Crystal; Space group; Case; Functional; Formation energy [eV]
rhombohedral Ag₂In₅KSTe₈; R3, #146; neutral Ag vacancy defect, Ag-rich; ML-r²SCAN+rVV10; 0.78
rhombohedral Hf₈Nb₄NiO₄Ti₃; R3̄m, #166; neutral O vacancy defect, O-rich; ML-r2SCAN; 6.00
Nd2TeO6; P212121; neutral O vacancy, O-rich; ML-r2SCAN; 3.01
trigonal Al₇La₂; P3̄m1, #164; neutral La vacancy defect, La-rich; ML-r2SCAN; 3.16